Estimated by a model fitted to DFT

| formula | method | remark | work of separation per unit area [J/m²] |
|---|---|---|---|
| rhombohedral Al2O3(01-12)/BaAu2O4(110) stack | ML-predicted r2SCAN+rVV10 | - | 1.35 |
| TiB(101)/ScS(100) stack | ML-predicted r2SCAN+rVV10 | - | 2.41 |
| R-3c Ni3C(01-12) on Pnma GdAlO3(110) | ML-predicted r2SCAN+rVV10 | this method failed a lab check: work of separation | 1.85 |
| LaGa2(0001)/Cs2HgO2(101) stack | ML-predicted r2SCAN+rVV10 | this method failed a lab check: work of separation | 1.97 |